Sr5InGa5 (P-6m2, hexagonal) by ML-r²SCAN -> N(EF) with SOC 0.521 per eV per atom
LiMn4O12 (C2/m, monoclinic) by ML-r²SCAN -> N(EF) with SOC 0.176 per eV per atom